Estimates for ideal, clean interfaces

We ran ML-estimated r2SCAN+rVV10 on Ta6S(001) on a Ti5Te4(100) substrate and found that its work of separation is 1.8 J/m². When TbMg(100) on a Th(100) substrate is calculated with ML-estimated r2SCAN+rVV10, the work of separation is 2.1 J/m². When SrZn2P2(0001) on a BaSiF6(11-20) substrate is calculated with ML-estimated r2SCAN+rVV10, the work of separation is 0.3 J/m². We ran ML-estimated r2SCAN+rVV10 on IrO2(100) on a RuO2(100) substrate and found that its work of separation is 4.9 J/m².